Compound & Symmetry & Theory & Birefringence at long wavelengths \\
\hline
monoclinic Ba1 O8 Ru1 V2 & C2/m & ML-r2SCAN shifted to the HSE06 gap & 0.136 \\
InGa$_2$AlO$_6$ & #10 & ML-r2SCAN shifted to the HSE06 gap & 0.047 \\
Mn$_8$H$_6$ClI & #1 & ML-r2SCAN+rVV10 shifted to the HSE06 gap & 0.159 \\
Sr$_3$MnSn$_2$O$_9$ & #164 & ML-r2SCAN+U shifted to the HSE06 gap & 0.0048 \\
TeS$_2$ & #166 & ML-r2SCAN+rVV10 shifted to the HSE06 gap & 0.76 \\
RbPd$_2$Te$_3$ & #166 & ML-r2SCAN+rVV10 shifted to the HSE06 gap & 1.01 \\
Al$_8$O$_5$(ScO$_4$)(ScO$_3$)$_3$ & #12 & ML-r2SCAN shifted to the HSE06 gap & 0.036 \\
Na$_5$Nb$_6$O$_{18}$ & #1 & ML-r2SCAN shifted to the HSE06 gap & 0.111 \\
double perovskite Sr$_2$ErRuO$_6$ & - & ML-r2SCAN shifted to the HSE06 gap & 0.0216 \\
C12H9FTeS2 & P21 & ML-r2SCAN+rVV10 shifted to the HSE06 gap & 0.32 \\
C12H16BaN2Cl8 & C2/m & ML-r2SCAN+rVV10 shifted to the HSE06 gap & 0.227 \\
Sr2CaTe3 & P-421m & ML-r2SCAN+rVV10 shifted to the HSE06 gap & 0.0029 \\
ZnMgF$_4$ & #9 & ML-r2SCAN+U shifted to the HSE06 gap & 0.0122 \\
Cs3Li3MnS4 & C2/m & ML-r2SCAN+rVV10 shifted to the HSE06 gap & 0.032 \\
RbNaThCl$_6$ & #12 & ML-r2SCAN+rVV10 shifted to the HSE06 gap & 0.0133 \\
LiTlSe & Pnma & ML-r2SCAN+rVV10 shifted to the HSE06 gap & 0.146 \\